Predictions of a model fitted to DFT for real and hypothetical materials (not calculations):

crystal; space group; system; functional; remark; result
V2Ga2Ni2PdPt; I4mm; -; ML-r²SCAN; -; ρ × λ (worst axis) 27.3 ×10⁻¹⁶ Ω m²
IrGaGe; R-3m; -; ML-r²SCAN; -; volume 17.1 Å³/atom
Pr2Mg2Ga6Fe3Ru; P-4m2; -; ML-r²SCAN; -; absorptive part of the interband relative permittivity at 5 eV 8.5
BaMnO2; R-3m; -; ML-r2SCAN+U; -; spacing between the uppermost valence band and the next one of like spin 0.021 eV
Rb2TcPb3Br8Cl4; P21/c; -; ML-r2SCAN+rVV10; -; D_calc 4.86 g/cm^3
Mn3H13As7O17; P1; -; ML-r2SCAN+U+rVV10; -; D_calc 3.13 g/cm^3
Si2GeS3O3; R3; -; ML-r2SCAN+rVV10; -; estimated minimum direct band gap 3.79 eV
YPbAsO6; P-31c; temp. 300 K; ML-r²SCAN; -; percent of lattice heat conduction due to interband phonon tunneling 3.9
K2O(SeO4); I41/amd; -; ML-r2SCAN+U; -; volume 18.1 Å³/atom
Na3TaOF6; P212121; -; ML-r2SCAN shifted to the HSE06 gap; -; Δn at 589 nm 0.034
SnGa2Se4; I-42m; -; ML-r²SCAN; -; me* (∥ ab) 0.37 m₀
Cr3AsF12; P-1; -; ML-r²SCAN; -; phonon zero-point energy EZP 59.2 meV atom⁻¹
TaV14In; P4/mmm; -; ML-r²SCAN; -; absorption cross section per particle volume (C_abs/V) for a small sphere immersed in water, 700 to 1350 nm 4.47 μm²/μm³
C6H4BrNO; P21/c; -; ML-r2SCAN+rVV10 shifted to the HSE06 gap; -; Abbe coefficient 15.1
La3Ag4Mg2; C2/m; -; ML-r²SCAN; -; ρ·λ 18.7 ×10⁻¹⁶ Ω m²
SrMn2Si2; Pm-3m; -; ML-r²SCAN; probably metallic, and in good metals electrons carry most of the heat; minimum lattice thermal conductivity κ_min 0.98 W/m-K